Estimates for ideal, clean interfaces

ML-predicted r2SCAN+rVV10 run on film of Im-3m Ta(100) on P-3m1 CaI2(0001) (remark: this method failed a lab check: work of separation) finished: work of separation = 0.31 J/m^2
ML-predicted r2SCAN+rVV10 run on film of P63/mmc PtSn(10-11) on Im-3m Mo(111) finished: work of separation = 4 J/m^2
ML-predicted r2SCAN+rVV10 run on film of I4/mmm Rb2HgO2(001) on P4/nmm AgLaOS(102) finished: work of separation = 0.45 J/m^2
ML-predicted r2SCAN+rVV10 run on film of Ibam V6Si5(010) on P4/nmm InBi(001) finished: work of separation = 1.55 J/m^2
ML-predicted r2SCAN+rVV10 run on NbC(001) (rock salt structure)–Ce(111) interface (remark: this method has passed no lab check, and failed one on pairs that react) finished: work of separation = 2.5 J/m^2
ML-predicted r2SCAN+rVV10 run on film of Pnma MoO3(100) on Pnma BiCuS2(100) finished: work of separation = 0.47 J/m^2
ML-predicted r2SCAN+rVV10 run on film of R-3m Bi(0001) on P63/mmc NiSb(10-10) finished: work of separation = 0.54 J/m^2
ML-predicted r2SCAN+rVV10 run on film of Pm-3n V3Ge(100) on I4/mcm Mo5Si3(100) finished: work of separation = 4.58 J/m^2
ML-predicted r2SCAN+rVV10 run on Fm-3m YSe(100) on Fddd TiSi2(010) finished: work of separation = 1.53 J/m^2
ML-predicted r2SCAN+rVV10 run on film of P6/mmm ThIr5(0001) on P6222 NbSi2(10-10) finished: work of separation = 5.51 J/m^2
ML-predicted r2SCAN+rVV10 run on film of C2/c Pd5B2(100) on P4/mmm FePt(100) finished: work of separation = 3.74 J/m^2
ML-predicted r2SCAN+rVV10 run on P4/mbm Nb3Si2(110) on Pm-3m LaMg(110) finished: work of separation = 3.21 J/m^2
ML-predicted r2SCAN+rVV10 run on film of P63/mmc La(0001) on Fddd TiGe2(001) finished: work of separation = 2.45 J/m^2
ML-predicted r2SCAN+rVV10 run on Fm-3m Ar(110) on R-3m RbTmO2(10-14) finished: work of separation = 0.13 J/m^2
ML-predicted r2SCAN+rVV10 run on Pm-3m YMg(110) on Pa-3 MgSe2(110) (remark: this method failed a lab check: work of separation) finished: work of separation = 2.89 J/m^2
ML-predicted r2SCAN+rVV10 run on film of Fd-3m LaNi2(100) on P6/mmm YCu5(10-10) finished: work of separation = 2.67 J/m^2
ML-predicted r2SCAN+rVV10 run on film of P213 PdGa(110) on Fm-3m CaF2(110) (remark: this method failed a lab check: work of separation) finished: work of separation = 0.62 J/m^2
ML-predicted r2SCAN+rVV10 run on film of P63/mmc InSe(0001) on R-3c GaF3(10-14) finished: work of separation = 0.32 J/m^2
ML-predicted r2SCAN+rVV10 run on film of Fm-3m PbTe(100) on P42/mmc PtS(100) finished: work of separation = 1.27 J/m^2
ML-predicted r2SCAN+rVV10 run on film of Cmcm CaTi2O4(001) on Fm-3m InTe(100) finished: work of separation = 1.29 J/m^2
ML-predicted r2SCAN+rVV10 run on film of Fddd TiGe2(111) on R-3 Pd20Te7(01-12) finished: work of separation = 2.21 J/m^2
ML-predicted r2SCAN+rVV10 run on film of Fd-3m PrPt2(111) on P4/mmm TiAl(001) finished: work of separation = 3.84 J/m^2
ML-predicted r2SCAN+rVV10 run on film of F-43m BeTe(110) on I-42d ZnGeAs2(101) finished: work of separation = 0.58 J/m^2
ML-predicted r2SCAN+rVV10 run on B-terminated W2B(001) (CuAl2 structure)–Pt(111) interface (remark: this method has passed no lab check, and failed one on pairs that react) finished: work of separation = 4.5 J/m^2